Y2Sm2C3 (C2/m) by ML-DFT (r2SCAN) → sunlight absorbed by an opaque piece 60 %